Machine-learned estimates follow: all values approximate what the named method would give, and none is a calculation or measurement. Some random noise has been added.

For a substitutional C atom at the interface of amorphous Ho2Si2O7 on silicon(100) (remark: an idealized interface; a learned potential made the glass), the segregation energy (minimum dopant energy over interface sites minus its energy within the semiconductor) expected from ML-predicted r²SCAN is -1.3 eV.
In this work, the relaxed work of adhesion for barium(110) on ditantalum silicide (112) with 3.4 atoms of O per square nanometre trapped beneath the film (remark: this method has passed no lab check, and failed one on pairs that react) at the ML-predicted r2SCAN+rVV10 level is 1.9 J/m2.
With exchange and correlation described by ML-predicted HSE06, the binding energy (positive if they attract) (between neutral defects) for the Ni_Ge-Cr_Ge complex in zinc-blende Si0.5Ge0.5 (ordered alloy phase) is 0.39 eV.
The interfacial work of separation (both surfaces relaxed, impurity retained by the one that binds it more strongly) that ML-predicted r2SCAN+rVV10 assigns to a film of cobalt(0001) on tantalum pentoxide (100) with C at 2.5 atoms per nm² at the interface (remark: this method failed a lab check: a work of adhesion's change between two substrates) is 1.08 J/m2.
Within ML-predicted HSE06, the binding energy for neutral defects (energy released on pairing) for a defect pair of a sulfur vacancy and the carbon interstitial (V_{S}–C_{i}) in 2H-MoS2 (#194) comes to about 2.6 eV.
For the La$_{\mathrm{Al}}$–Co$_{\mathrm{Al}}$ complex in theta-Al$_2$O$_3$, we find the ML-predicted HSE06 binding energy (positive if they attract) (between neutral defects) to be about 0.84 eV.
System: the defect in diamond-cubic Ge (Fd-3m) made by adding Zn at an interstitial site to a single Te4V defect (remark: all defects neutral); functional: ML-predicted HSE06; stepwise interstitial binding energy: about 1.0 eV.
Note on diamond cubic silicon (Fd-3m) containing one Co atom in an interstitial position attached to the Sn4V complex: trap binding energy (last interstitial only, all species neutral, positive if trapped) with ML-predicted HSE06 is 1.2 eV.
This section concerns the Al_Si substitutional defect at the interface that SiGe(110) forms with pentavanadium trisilicide (relaxed from COD 1539602) (remark: an idealized interface), whose segregation energy (dopant energy at the best interface site minus that inside the semiconductor) in ML-predicted r²SCAN is about -1.0 eV.
Going by ML-predicted HSE06, the binding energy (positive if they attract) (between neutral defects) for the As–Cr complex (As<sub>Ge</sub>–Cr<sub>Ge</sub>) in germanium should be about 1.4 eV.
Turning to an overlayer of sodium(110) on tetragonal zirconia-type zirconia(101) with F at a coverage of 0.44 ML at the buried interface (remark: this method failed a lab check: a work of adhesion's change between two substrates), the ML-predicted r2SCAN+rVV10 impurity-modified work of separation amounts to about 0.9 J/m2.
If you need the relaxed separation energy per unit area for aluminum(111)/tin dioxide (110) with N at 0.92 monolayer coverage between film and substrate (remark: not checked against measurements), ML-predicted r²SCAN gives 2.49 J/m2.
In the ML-predicted r2SCAN+rVV10 description of the nickel(111)/Ti-terminated titanium aluminum carbide 312 (0001) boundary decorated with 1.1e15 atoms/cm² of P (remark: this method has passed no lab check, and failed one on pairs that react), the relaxed adhesion energy (work per area to split the interface, minimized over which surface keeps the impurity) is about 4.49 J/m2.
In the ML-predicted r2SCAN+rVV10 description of an overlayer of copper(111) on lanthanum oxyorthosilicate (100) with a sheet density of 6.7e14 S atoms per cm² at the buried interface (remark: this method failed a lab check: a work of adhesion's change between two substrates), the work of separation (relaxed, with the impurity staying on whichever surface gives the lower energy) is 0.75 J/m2.
In this work, the bulk-to-interface segregation energy for an interstitial Ru atom sitting between the ruthenium (hcp) film and the silicon(110) surface (remark: an idealized interface) at the ML-predicted r²SCAN level is about -3.7 eV.
Modelling an extra Ag atom between lattice sites located at the germanium(110)/niobium digermanide boundary (remark: an idealized interface) with ML-predicted r²SCAN, one finds that the interface segregation energy is -2.0 eV.
When a defect pair of a silver interstitial defect and a substitutional oxygen impurity at the silicon site (Agᵢ–O_Si) in zinc-blende Si₀.₅Ge₀.₅ (chemically ordered alloy) is treated with ML-predicted HSE06, the binding energy of the complex for neutral defects (positive = bound) is 2.0 eV.
Result for a single N adatom with a single Cr adatom as its nearest neighbour in monolayer tungsten disulfide (remark: all defects neutral), ML-predicted HSE06 level, pair binding energy: 4.23 eV.
